* CsNaO (P4/nmm, tetragonal): ML-r2SCAN+rVV10 mean electron effective mass 0.4 m_e
* MgV12Cu4O35 (P212121): ML-DFT (r2SCAN) mean electron effective mass 14 m_e
* In3As3P12S14O28 (P-1, triclinic): ML-DFT (r2SCAN) mean electron effective mass 7 m_e
* Mg4Te3Br2 (I-4m2, tetragonal): ML-r2SCAN+rVV10 mean electron effective mass 0.3 m_e